- I4/mmm Bi2O2Se(103) on F-43m TiNiSn(110): ML-r²SCAN+rVV10 with HSE06 band edges valence band offset ΔEv (positive if lower in TiNiSn) -0.87 eV